Estimates, from a fitted model

Columns: ML-estimated Debye temperature [K]; ML-estimated formation enthalpy [eV/atom]; ML-estimated linear thermal expansion coefficient [10⁻⁶ K⁻¹]; ML-estimated bulk modulus B [gigapascals]
SrAl<sub>0.73</sub>Ga<sub>0.27</sub>Ge = 278, -0.55, 15.2, 50
Fm-3m Al<sub>16</sub>Mn<sub>6</sub>Ni<sub>7</sub> = 522, -0.45, 13.3, 130
NbTaTiVYb = 203, -0.04, 8.3, 100
Al<sub>2</sub>GaSe<sub>7</sub>V = 220, -0.84, 11.3, 29
NbReP = 339, -0.70, 7.1, 260
Sn2SmCu4 = 280, -0.32, 16.6, 90
Ga<sub>5</sub>Pt = 291, -0.34, 16.2, 90
C2/m CoCuGa<sub>3</sub> = 350, -0.23, 15.1, 120
P63/mcm Ce5Sb3 = 195, -1.06, 13.5, 55
Br<sub>3</sub>Pr<sub>7</sub> = 173, -1.07, 17.2, 39
Hf4Ge2Cl = 281, -0.96, 9.6, 130
Bi<sub>0.45</sub>Sb<sub>0.55</sub> = 158, -0.03, 12.4, 37
Rb<sub>5</sub>Te<sub>3</sub> = 133, -1.13, 32.8, 16
I4/mmm YbIn7Al2 = 170, -0.20, 21.3, 51
P6<sub>3</sub>/mmc C<sub>2</sub>GaV<sub>3</sub> = 667, -0.55, 9.0, 210
Cmcm Cu<sub>3</sub>Dy<sub>2</sub>KS<sub>5</sub> = 283, -1.43, 14.6, 63
PdRh<sub>4</sub>Yb = 297, -0.37, 9.9, 190
CaNi<sub>2</sub>Sb<sub>2</sub> = 255, -0.57, 16.2, 80
Na<sub>0.98</sub>Rb<sub>0.02</sub> = 150, 0.01, 63.4, 6.4
Bi<sub>4</sub>Pr<sub>3</sub>Pt<sub>3</sub> = 176, -0.96, 13.2, 100
Cs<sub>2</sub>FeI<sub>5</sub>Tl = 104, -1.06, 30.7, 12
R3m Ta<sub>0.95</sub>W<sub>0.05</sub>Se<sub>2</sub> = 203, -0.89, 10.9, 49
AlCo<sub>4</sub>Si<sub>3</sub> = 591, -0.51, 10.8, 210
Fe<sub>2.52</sub>V<sub>0.48</sub>Ge = 426, -0.18, 13.6, 180